Surrogate-model predictions

estimated HSE06 predicts that a complex of Sc on the Ge site and Zn replacing a Si atom in zinc-blende SiGe (an ordered alloy) has a binding energy of the -2 complex of -0.05 eV.

ML-HSE06 predicts that Fe at an interstitial site adjacent to Ca substituting for Ga in zinc-blende GaSb (remark: shallow levels aren't counted) has a ε(0/-1) above the valence band maximum of 0.51 eV.

ML-estimated HSE06 predicts that the Lu interstitial in charge state +1 in zinc-blende GaAs has a migration barrier of 1.62 eV.

ML-estimated HSE06 gives Si(i) in the -2 charge state in θ-Al2O3 an energy barrier for diffusion (excluding formation) of 0.87 eV.

ML-estimated HSE06 predicts that the nearest-neighbour configuration of the Mn_Hf substitutional defect and a single O vacancy in HfZrO4 [Pc] (an ordered alloy) (remark: shallow levels aren't counted) has a ε(-2/-3) measured down from the conduction band edge of 0.84 eV.

ML-estimated HSE06 gives the Ni_Si-S_O pair in Si2N2O [Cmc21] (remark: shallow levels aren't counted) a 0/-1 charge-state transition energy above the VBM of 2.15 eV.

ML-HSE06 gives substitutional Li on the Si sublattice next to interstitial Cr in diamond cubic Si [Fd-3m] a binding energy with pair and constituents neutral of 2.45 eV.

ML-HSE06 predicts that an extra, interstitial Na atom beside substitutional Au on the C sublattice in cubic diamond (C) (remark: shallow levels aren't counted) has a transition level above valence band (+1/0) of 0.93 eV.